Rough figures, taken from calculations and perturbed at random

α-Al2O3, Cl on O's site next to La on Al's site by approximate HSE06 (remark: Cl_O–La_Al(-1) has rearranged away from the named sites; the host may rearrange around Cl_O–La_Al(-1); the host may rearrange around Cl_O(-1)) => binding energy (attraction positive) for Cl_O(-1) + La_Al(0) → Cl_O–La_Al(-1) 1.1 eV
rock-salt MgO, single Sc atom replacing Mg and substitutional Ga on the Mg site side by side by approximate HSE06 => binding energy at E_F = mid-gap -0.57 eV
4H-SiC in P63mc, Ge_Si-S_C pair by approximate HSE06 => binding energy with pair and constituents neutral -0.12 eV
wurtzite ZnO, F_O-H_i pair by approximate HSE06 => binding energy with the Fermi level at the conduction band's bottom 0.11 eV
bixbyite Y2O3, Zr at a site normally held by Y paired with Ge occupying one Y site at nearest-neighbour distance by approximate HSE06 (remark: some electrons of Ge_Y(-3) may be the host's own) => binding energy (positive if they attract) (Fermi level at the conduction band's bottom) 0.08 eV
wurtzite GaN in P63mc, substitutional B on the Ga site directly beside the Cd-on-Ga substitution by approximate HSE06 => charge-neutral pair binding energy 0.48 eV
baddeleyite-type HfO2, Lu on Hf's site next to Y on Hf's site by approximate HSE06 => charge-neutral pair binding energy 1.23 eV
cubic diamond (C), 1NN complex of an extra H atom between lattice sites with the As-on-C substitution by approximate HSE06 => energy lowering upon pairing, As_C(+1) + H_i(0) → As_C–H_i(+1) -0.24 eV